Surrogate-model predictions

Task: estimate the ML-estimated HSE06 result for W on Hf's site next to interstitial H in polar orthorhombic HfO2 (remark: shallow levels aren't counted).
Answer: ε(+3/+2) referenced to the valence band edge 2.91 eV